Calculated results with some random noise added

Task: estimate the approximate HSE06 hybrid DFT result for Ca on Y's site next to F on O's site in cubic Y2O3 (space group Ia-3).
Answer: binding energy Eb for Ca_Y^{×} + F_O^{•} → (Ca_Y-F_O)^{•} (energy cost of separating the pair) 0.43 eV

Task: estimate the approximate HSE06 hybrid DFT result for Cd on In's site next to a vacancy of P in zinc-blende InP (space group F-43m).
Answer: binding energy Eb for Cd_In′ + V_P^{•••} → (Cd_In-V_P)^{••} (energy cost of separating the pair) 1.39 eV

Task: estimate the approximate HSE06 hybrid DFT result for a Pt_Si-C_Si pair in silicon.
Answer: binding energy Eb for C_Si^{×} + Pt_Si′ → (C_Si-Pt_Si)′ (energy cost of separating the pair) 0.87 eV

Task: estimate the approximate HSE06 hybrid DFT result for a V_Zn-V_O pair in IGZO (space group P2/m, No. 10) (ordered alloy phase).
Answer: binding energy Eb for V_O^{••} + V_Zn′ → (V_O-V_Zn)^{•} (energy cost of separating the pair) 1.53 eV

Task: estimate the approximate HSE06 hybrid DFT result for a Ca_Hf-Ba_Hf pair in baddeleyite-type hafnium oxide.
Answer: binding energy Eb for Fermi level in the middle of the gap (energy cost of separating the pair) -0.72 eV

Q: What does approximate HSE06 hybrid DFT give for a Cl_O-C_Al pair in corundum (alumina) (remark: C_Al–Cl_O can rearrange into a lower defect)?
A: The binding energy Eb for neutral pair from neutral constituents (energy cost of separating the pair) is 4.88 eV.

Q: What does approximate HSE06 hybrid DFT give for a Li_Al-Ca_Al pair in aluminum nitride?
A: The binding energy Eb for Ca_Al′ + Li_Al′ → (Ca_Al-Li_Al)′′ (energy cost of separating the pair) is 0.61 eV.

Task: estimate the approximate HSE06 hybrid DFT result for Al on Si's site next to a vacancy of Si in 4H-SiC (space group P63mc) (remark: Al_Si–v_Si(-4) may not be converged; Al_Si–v_Si can rearrange into a lower defect; v_Si(-4) may not be converged; v_Si can rearrange into a lower defect).
Answer: binding energy Eb for Fermi level at the conduction band minimum (energy cost of separating the pair) -1.33 eV

Q: What does approximate HSE06 hybrid DFT give for F on O's site next to a vacancy of Si in HfSiO4 (space group I41/amd) (remark: the host may rearrange around F_O–v_Si(0); F_O–v_Si can rearrange into a lower defect; v_Si can rearrange into a lower defect)?
A: The binding energy Eb for F_O^{•} + V_Si′ → (F_O-V_Si)^{×} (energy cost of separating the pair) is 2.65 eV.

Task: estimate the approximate HSE06 hybrid DFT result for Al on Hf's site next to N on O's site in HfZrO4 (space group Pc) (an ordered alloy) (remark: the host may rearrange around Al_Hf–N_O(+6); Al_Hf–N_O(+6) may not be converged; the host may rearrange around Al_Hf(+1); the host may rearrange around N_O(+5); N_O(+5) may not be converged).
Answer: binding energy Eb for Al_Hf^{•} + N_O^{•••••} → (Al_Hf-N_O)^{••••••} (energy cost of separating the pair) 3.6 eV

Q: What does approximate HSE06 hybrid DFT give for a H_i-Te_As pair in aluminum arsenide?
A: The binding energy Eb for Fermi level in the middle of the gap (energy cost of separating the pair) is 0.76 eV.

Task: estimate the approximate HSE06 hybrid DFT result for a C_O-C_O pair in α-quartz silica (space group P3_221, No. 154).
Answer: binding energy Eb for C_O^{×} + C_O^{×} → (C_O-C_O)^{×} (energy cost of separating the pair) 4.82 eV